amorphous Ge59Te41 / ML-HSE06 hybrid DFT (remark: a learned potential made the glass) / estimated E$_g$ (without band tails) 1.26 eV
amorphous As20Ga10Ge4Se53S13 / ML-r²SCAN+D3 (remark: a learned potential made the glass) / estimated E$_g$ (without band tails) 1.64 eV
non-crystalline Se$_{87}$Si$_6$As$_4$Ga$_3$ / ML-HSE06 hybrid DFT (remark: a learned potential made the glass) / estimated E$_g$ (without band tails) 2.20 eV
non-crystalline Se$_{48}$Te$_{23}$Ge$_{12}$Sb$_9$Ga$_8$ / ML-r²SCAN+D3 (remark: a learned potential made the glass) / estimated E$_g$ (without band tails) 1.34 eV
non-crystalline Si$_{0.61}$Sr$_{0.39}$O$_{0.89}$N$_{0.48}$ / ML-HSE06 hybrid DFT (remark: a learned potential made the glass) / estimated band gap E$_g$ including band-tail states 4.04 eV
non-crystalline Ge$_{33}$Te$_{31}$Se$_{28}$Si$_8$ / ML-HSE06 hybrid DFT (remark: a learned potential made the glass) / estimated E$_g$ (without band tails) 1.61 eV
non-crystalline S$_{65}$As$_{26}$Ge$_9$ / ML-r²SCAN+D3 (remark: a learned potential made the glass) / estimated E$_g$ (without band tails) 2.28 eV
non-crystalline SiO$_2$-Y$_2$O$_3$ (molar ratio 88.3:11.7) / ML-r2SCAN meta-GGA (remark: a learned potential made the glass) / estimated band gap E$_g$ including band-tail states 4.81 eV
amorphous Si56Sc23Ni21 oxide / ML-HSE06 hybrid DFT (remark: a learned potential made the glass) / estimated band gap E$_g$ including band-tail states 5.26 eV
amorphous Sb78La22 oxynitride with 23% N / ML-HSE06 hybrid DFT (remark: a learned potential made the glass) / estimated band gap E$_g$ including band-tail states 3.01 eV
amorphous Mg55Si39Ti6 oxide / ML-HSE06 hybrid DFT (remark: a learned potential made the glass) / estimated band gap E$_g$ including band-tail states 4.78 eV
non-crystalline Se$_{54}$As$_{46}$ / ML-HSE06 hybrid DFT (remark: a learned potential made the glass) / estimated E$_g$ (without band tails) 2.14 eV
non-crystalline Te$_{74}$As$_{26}$ / ML-HSE06 hybrid DFT (remark: a learned potential made the glass) / estimated E$_g$ (without band tails) 1.22 eV
non-crystalline Se$_{44}$S$_{32}$Si$_{10}$Sb$_9$Ge$_5$ / ML-HSE06 hybrid DFT (remark: a learned potential made the glass) / estimated E$_g$ (without band tails) 2.42 eV
non-crystalline SiO$_2$-Al$_2$O$_3$-La$_2$O$_3$ (molar ratio 81.7:11.2:7.1) / ML-HSE06 hybrid DFT (remark: a learned potential made the glass) / estimated band gap E$_g$ including band-tail states 5.73 eV
non-crystalline Ga$_{34}$S$_{30}$Se$_{22}$Ge$_{14}$ / ML-r²SCAN+D3 (remark: a learned potential made the glass) / estimated E$_g$ (without band tails) 2.01 eV